Estimated by a model fitted to DFT

Formula, Functional, Remark, Result
Pnnm PtGe2(110)/Pm-3m Ba3SnO(100) stack, ML-r2SCAN+rVV10, -, separation work 1.66 J m⁻²
Fm-3m Ca(100)/Cmcm Ta3N5(001) stack, ML-r2SCAN+rVV10, this method failed a lab check: work of separation, separation work 2.35 J m⁻²
I4/mcm V5Si3(100)/Fm-3m LaS(100) stack, ML-r2SCAN+rVV10, -, separation work 2.17 J m⁻²
R-3c Ga2O3(0001)/F-43m ZnTe(111)B stack, ML-r2SCAN+rVV10, -, separation work 0.81 J m⁻²
R-3 CaSnO3(01-12)/Cmcm InVO4(011) stack, ML-r2SCAN+rVV10, -, separation work 1.31 J m⁻²
Im-3m Nb(110)/P-3m1 Tm2O2S(0001) stack, ML-r2SCAN+rVV10, this method failed a lab check: work of separation, separation work 2.34 J m⁻²
Pm-3m MgAg(100)/Pnma SrHfO3(001) stack, ML-r2SCAN+rVV10, this method failed a lab check: work of separation, separation work 1.31 J m⁻²
Fm-3m ScSb(100)/Pm-3n Nb3Ge(100) stack, ML-r2SCAN+rVV10, -, separation work 1.93 J m⁻²
P63/mmc Zn(0001)/R-3c InF3(0001) stack, ML-r2SCAN+rVV10, this method failed a lab check: work of separation, separation work 0.69 J m⁻²
Li(110) on HfO2(111) (baddeleyite structure), ML-r2SCAN+rVV10, this method failed a lab check: a work of adhesion's change between two substrates, ideal work of separation (W_sep) 1.24 J m⁻²
Im-3m Mo(110) on R-3m NaInSe2(10-14), ML-r2SCAN+rVV10, this method failed a lab check: work of separation, separation work 2.03 J m⁻²
P63/mmc Nb2GaC(0001) on Pm-3m Ni3Si(111), ML-r2SCAN+rVV10, -, separation work 4.94 J m⁻²